Approximate values from a learned model for possibly hypothetical materials (not first-principles results):

- Hf5Ga3/Si (001) Schottky junction: ML-r2SCAN interface energy per unit area 0.24 J m⁻²